trigonal LaTiVO6 in P3, (10-12) surface plane, from the bulk band edges; ML-hybrid DFT (HSE06); ionization potential 8.12 eV
triclinic NH4Cd2F5 in P-1, (010) surface plane; an ML model of the study of adsorption in HSE06+D4 (starting from r²SCAN+rVV10's structures); HSE06-D4 adsorption energy of CO -0.34 eV
In(TaO3)3 in Cc; ML-DFT (r2SCAN); estimated bandgap 3.36 eV
AgLaOS in C2; ML-r²SCAN+rVV10; estimated bandgap 1.87 eV
a-Te0.45Se0.33Ge0.22; ML-r²SCAN+rVV10 (remark: a learned potential made the glass); density 4.92 g cm⁻³
tetragonal LaRh2Zn2 in I4/mmm, (112) surface plane; ML-DFT (r2SCAN); work function φ 3.85 eV
monoclinic Zr5N2 in C2/c, (310) surface plane; ML-DFT (PBEsol); work function φ 3.35 eV
tetragonal MgAl2SiP4 in P-42m, Mg diffusion via vacancies, ion charge: 2, path: the easiest; ML-r²SCAN on a learned potential's paths; barrier height for migration 1.09 eV
ScIr on top of In2AsP(110); ML-DFT (r2SCAN); interface energy E_int 0.30 J/m^2
hexagonal SrIn2P2 in P6_3/mmc, O on the P site (O_P); ML-hybrid DFT (HSE06) (remark: further charges may be stable); transition level ε(0/−1) measured from the VBM 0.51 eV
orthorhombic Mn in P222, (100) surface plane; ML-r²SCAN+rVV10; work function φ 4.05 eV
Si0.875Ge0.03125Sn0.09375/HgTe heterojunction (substrate: Si0.75Ge0.25(001)); ML-HSE06+SOC (remark: this method failed a lab check); valence-band offset (Si0.875Ge0.03125Sn0.09375 minus HgTe) -0.87 eV